Estimates, from a fitted model

Columns: ML-estimated compression modulus [GPa]; ML-estimated formation enthalpy [eV atom⁻¹]; ML-estimated shear modulus [GPa]; ML-estimated thermal conductivity κ [W/(cm K)]; ML-estimated melting point [K]
Pd₂Eu₅ is 28 -0.53 12.1 0.0161 985
CoFe₃P₈ is 170 -0.49 146 0.180 1463
Zn0.92Fe0.08Se is 63 -0.82 26.3 0.0490 1547
Al₂Dy₂CaO₇ is 190 -3.68 111 0.0311 2066
Au₀.₄₈Pd₀.₅₂Te₂ is 53 -0.18 23.5 0.0272 942
Zr₄Ce₂O₁₉Se₄ is 79 -2.61 41.2 0.0212 1564
VMnO₂ is 160 -2.18 72 0.082 2129
SnMo₆Se₈ Chevrel phase is 60 -0.55 23.9 0.0142 1379
Co₇CaO₁₂ (R-3, rhombohedral) is 220 -1.46 101 0.081 1646
Bi₂AuCd is 60 -0.07 13.3 0.160 561
ZnGdS₃ is 71 -1.62 31.3 0.0141 1464
IrBaGe₃ is 90 -0.57 43.8 0.193 1453
Al₂Au₂Ce is 100 -0.71 38.3 0.191 1555
BaCo0.9Ni1.1As2 is 68 -0.68 36.0 0.130 1379
PdBaO₂ is 76 -1.88 25.3 0.0345 1759
Ta₀.₉Zr₀.₁C₀.₉₆₉ is 330 -0.76 220 0.374 3826
SmIn5Co is 74 -0.33 38.6 0.453 1181
AlIO is 29 -2.20 18.8 0.0402 1205
Sc₀.₉₈Au₀.₀₂P₀.₉₄ is 100 -1.69 69 0.225 2586
Ti₅SrO₁₁ is 150 -3.33 69 0.0200 1826
Mg₁.₃Fe₁.₇O₄ is 170 -2.26 73 0.096 1856
Re₃C is 390 -0.10 209 0.309 2851
Zn₃Li₉BrO₁₀ is 78 -1.81 45.9 0.0282 1226
Pt₂GaZrGd is 130 -1.08 40.0 0.114 1790
BaK₂O₂ is 40 -1.94 20.0 0.0200 1342
CeBiSb12Ni4 is 80 -0.31 44.4 0.066 1103
CCo is 270 0.11 122 0.146 1585
Rh₂Ir₂O₇ is 270 -0.87 87 0.457 1698
Al1.02Fe0.1668Pt0.6672Cu0.146 is 190 -0.78 72 0.118 1537
ScOs₀.₆₁Si₃.₃₉ (Pbcm, orthorhombic) is 140 -0.56 98 0.112 1795
PrTe2SbO is 47 -1.50 23.1 0.0110 1239
TiSr is 25 0.10 11.7 0.102 1140